The numbers that follow are not calculations or measurements: all are machine-learned estimates of what the specified method would give. Some random noise has been added.

Evaluating the pair binding energy (isolated defects minus complex) for neutral pair from neutral constituents for a substitutional Sr impurity next to a Nb interstitial defect in Ge with ML-predicted DFT-HSE06 gives 2.6 eV.
For Be_Ge-Pt_i in zinc-blende Si0.5Ge0.5 (F-43m, No. 216, ordered alloy), the E_b (isolated defects minus complex) for neutral defects expected from ML-predicted DFT-HSE06 is 1.6 eV.
The entry for the complex formed by substitutional Se on the Si site and substitutional N on the Si site in zinc-blende Si0.5Ge0.5 (#216, alloy with ordered site occupancy) records the ML-predicted DFT-HSE06 binding energy (positive if they attract) (between neutral defects) as 0.76 eV.
Evaluating the binding energy (positive if they attract) (between neutral defects) for the aluminum-fluorine pair (Al_Ge–F_i) in diamond-cubic germanium with ML-predicted DFT-HSE06 gives about 1.34 eV.
We report the ML-predicted DFT-HSE06 E_bind for neutral defects (> 0 is attractive) for Nb on Si's site next to Y on Si's site in diamond cubic Si (Fd-3m) as 3.83 eV.
ML-predicted DFT-HSE06 puts the pairing energy (neutral pair from neutral constituents, energy released on pairing) for the Zn(Si)–Mo(i) complex in Si-I at 2.2 eV.
We report the ML-predicted DFT-HSE06 binding energy (positive if they attract) (between neutral defects) for the Sc-Be pair (Sc_{i}–Be_{Si}) in zinc blende GeSi (an ordered alloy) as 2.2 eV.
ML-predicted DFT-HSE06 | O on Ge's site next to interstitial C in diamond-cubic Ge (Fd-3m) | binding energy of the complex (positive means attraction) for neutral defects | 3.14 eV
Next is the C–O complex (C<sub>i</sub>–O<sub>Ge</sub>) in zinc blende GeSi (an ordered alloy), where ML-predicted DFT-HSE06 puts the binding energy E<sub>b</sub> (> 0 is attractive) for neutral pair from neutral constituents at 3.00 eV.
The binding energy (positive if they attract) (between neutral defects) obtained with ML-predicted DFT-HSE06 for carbon at a substitutional site next to the chlorine interstitial in Si is 0.5 eV.
Estimated complex binding energy (positive if bound) for neutral pair from neutral constituents for the Li–S complex (Li_{i}–S_{Si}) in zinc-blende Si0.5Ge0.5 (F-43m, No. 216, ordered alloy) (ML-predicted DFT-HSE06): 0.7 eV.
Method: ML-predicted DFT-HSE06; property: association energy for neutral pair from neutral constituents (positive = bound); structure: H on Ge's site next to interstitial Fe in diamond-cubic Ge (Fd-3m); value: about 3.33 eV.
For a complex of a substitutional C atom and a substitutional Ru atom (CGe–RuGe) in diamond-cubic germanium (Fd3̄m), we find the ML-predicted DFT-HSE06 pair binding energy (neutral pair from neutral constituents, positive = bound) to be 0.8 eV.
For reference, the ML-predicted DFT-HSE06 incremental interstitial binding energy for the Mn interstitial attached to a vacancy whose nearest neighbours include four Se in diamond cubic silicon (remark: all defects neutral) is about 0.3 eV.
For the binding energy (positive if they attract) (between neutral defects) of a pair made of zirconium in an interstitial position and chromium on a lattice site (Zr_i–Cr_Ge) in α-germanium, ML-predicted DFT-HSE06 yields about 2.3 eV.
